Approximate values from a learned model for materials that may not exist (not simulated directly).

compound & symmetry & functional & static dielectric constant \\
\hline
Pd$_{2}$GeO$_{4}$ & P2$_{1}$/c, no. 14 & ML-r2SCAN meta-GGA & 9.7 \\
AuAlS$_{2}$ & P2, no. 3 & ML-r2SCAN meta-GGA & 7.6 \\